Learned estimates of DFT results

[ML-r2SCAN+rVV10] Sc(0001) on VB(101) (CrB structure) (remark: this method failed a lab check): work of separation = 4.02 J/m²
[ML-r2SCAN with HSE06's shift] amorphous Bi43Nb37Ti11Al9 oxide (remark: a learned potential made the glass; this method failed a lab check): estimated Tauc gap = 3.81 eV
[ML-HSE06 with spin–orbit coupling] interface of Al0.125Ga0.875As0.5P0.5 with In0.375Ga0.625As, coherently strained to (001)-oriented GaP (remark: this method failed a lab check): hole barrier from the first layer into the second = -0.56 eV
[ML-DFT-r2SCAN] monoclinic Li6NBr3 [P21/c], V_N⁰, in the nitrogen-rich limit: formation energy = 3.28 eV